Estimates, from a fitted model

For each compound: ML-estimated bandgap [eV]; ML-estimated room-temperature thermal conductivity [W m⁻¹ K⁻¹]; ML-estimated volume per atom [Å³]; ML-estimated dielectric constant
Sr5.99Mn0.01Re2ON6 = 0.95 1.93 18.3 15.4
K<sub>2</sub>PdBr<sub>1.9</sub>Cl<sub>2.1</sub> = 1.74 1.09 31 5.3
LiMgAlF<sub>6</sub> = 12.54 6.9 10.3 6.0
InAsSe<sub>3</sub> = 1.43 0.86 25 35.4
Nd<sub>2.85</sub>Y<sub>0.15</sub>SiAgS<sub>7</sub> = 2.53 0.90 22 15.3
Ni<sub>3</sub>Sb<sub>2</sub>O<sub>8</sub> = 2.72 9.1 10.7 10.1
Mn<sub>3</sub>Nb<sub>6</sub>Si<sub>11</sub>O<sub>20</sub> = 1.25 5.2 13.4 14.4
CsW<sub>0.2</sub>S<sub>1.8</sub>O<sub>6</sub> = 3.19 1.54 17.0 6.8